This document contains no calculations or measurements, only machine-learned estimates of what each named method would give. Some random noise has been added.

Property: separation energy per unit area (after relaxation, impurity kept on the side that minimizes the energy); system: Nb(110) bonded to CaF2(111) (fluorite structure) with 1/4 ML of O in between (remark: not checked against measurements); estimated r2SCAN value: about 0.6 J/m².
If estimated r2SCAN+rVV10 is used for the Pb(001)/B-ended NbB2(0001) (aluminium diboride structure) stack with 1.38 ML of H between the layers (remark: this method has passed no lab check, and failed one on pairs that react), the resulting relaxed separation work (lower of the values for leaving the impurity on the film or on the substrate) is about 0.4 J/m2.
With the estimated r2SCAN+rVV10 functional, the relaxed separation work (lower of the values for leaving the impurity on the film or on the substrate) for the Cu(111)/zircon-type HfSiO4(101) interface with 8.0 atoms/nm² of S (remark: this method failed a lab check: a work of adhesion's change between two substrates) works out to about 0.8 J/m2.
The work of separation obtained with estimated r2SCAN+rVV10 for Ti(0001) deposited over 6.0 Ti atoms per square nanometre on Sr-ended orthorhombic perovskite-type SrHfO3(010) (remark: this method failed a lab check: a work of adhesion's change between two substrates) is about 1.7 J/m².
If you need the relaxed separation work (lower of the values for leaving the impurity on the film or on the substrate) for Bi(0001)/ζ-Fe2N-type Mo2C(111) with Si at 2.7 atoms per nm² between film and substrate (remark: not checked against measurements), estimated r2SCAN gives about 0.9 J/m2.
What does estimated r2SCAN+rVV10 give for the relaxed work of separation (impurity left on the energetically preferred surface) of Cd(0001) in contact with tetragonal zirconia-type ZrO2(101) across an interface containing an amount of C equivalent to 0.83 ML (remark: this method failed a lab check: a work of adhesion's change between two substrates)? 0.4 J/m².
The estimated r2SCAN number for the interfacial work of separation of the interface between Sr(111) and C-ended tungsten carbide-type WC(0001) containing 2.6e14 H atoms per square centimetre (remark: not checked against measurements) is 3.2 J/m².
We report the estimated r2SCAN+rVV10 interfacial work of separation (both surfaces relaxed, impurity retained by the one that binds it more strongly) for the Pd(111)/ZrO2(210) (polar orthorhombic hafnia structure) stack with 3.4 atoms/nm² of H between the layers (remark: this method failed a lab check: a work of adhesion's change between two substrates) as about 1.2 J/m².
For reference, the estimated r2SCAN+rVV10 relaxed adhesion energy (work per area to split the interface, minimized over which surface keeps the impurity) for the Zn(0001)/rutile-type TiO2(110) interface with O at a coverage of 1/3 ML (remark: this method failed a lab check: a work of adhesion's change between two substrates) is 1.2 J/m2.
The table lists the estimated r2SCAN+rVV10 relaxed interfacial work of separation for the Mo(110)/Si-ended FeSi-type CoSi(111) stack with N at an areal density of 8.0 nm^-2 between the layers (remark: this method has passed no lab check, and failed one on pairs that react) as 3.0 J/m2.
For reference, the estimated r2SCAN+rVV10 work of separation after relaxation for the Nb(110)/TiN(110) (rock salt structure) interface with 11.3 atoms/nm² of Si (remark: this method has passed no lab check, and failed one on pairs that react) is 3.2 J/m2.
We report the estimated r2SCAN+rVV10 relaxed work of separation for TaN-ended Ta2N(10-11) (ε-Fe2N structure) covered first with 7.8 atoms of B per square nanometre and then with Mo(110) (remark: this method has passed no lab check, and failed one on pairs that react) as 3.7 J/m².
With estimated r2SCAN+rVV10, the work of separation for the Pd(001)/rutile-type RuO2(101) stack with 3.4 atoms/nm² of S between the layers (remark: this method has passed no lab check, and failed one on pairs that react) is 1.3 J/m2.
Q: What is the estimated r2SCAN relaxed separation energy per unit area for C49-type TiSi2(111) coated with TiN(001), with an amount of H equivalent to 0.07 ML at the boundary (remark: not checked against measurements)? A: 0.8 J/m2.
The relaxed film-substrate work of separation obtained with estimated r2SCAN+rVV10 for Ti-ended Mn5Si3-type Ti5Si3(0001) covered first with Si at 0.14 monolayer coverage and then with Ag(111) (remark: this method has passed no lab check, and failed one on pairs that react) is 2.0 J/m2.
The estimated r2SCAN value of the impurity-modified work of separation for the Bi(0001)/In2O3(110) (bixbyite structure) stack with 2.50 ML of C between the layers (remark: not checked against measurements) is about 0.30 J/m2.
Evaluating the interfacial work of separation for the Na(110)/Ti-ended Ti5Si3(10-11) (Mn5Si3 structure) interface with O at a coverage of 0.40 ML (remark: not checked against measurements) with estimated r2SCAN gives 0.9 J/m2.
Within estimated r2SCAN+rVV10, the impurity-modified work of separation for the Cu(111)/VB(101) (CrB structure) stack with 8.9 S atoms per square nanometre between the layers (remark: this method has passed no lab check, and failed one on pairs that react) comes to 1.5 J/m².
